Estimates for ideal, clean interfaces

Pcca BiGaO3(001) on P-31m SrSb2O6(10-11) / ML-r2SCAN+rVV10 / work of separation 1.09 J m-2
Li2AgSb(100) (F-43m) covered by OsAl2(001) (I4/mmm) / ML-r2SCAN+rVV10 / work of separation 1.83 J m-2
ScAl3(100) (Pm-3m) covered by CuAu3(110) (Pm-3m) / ML-r2SCAN+rVV10 / work of separation 3.24 J m-2
TiSi2(001) (Cmcm) covered by PaN(111) (Fm-3m) / ML-r2SCAN+rVV10 / work of separation 3.17 J m-2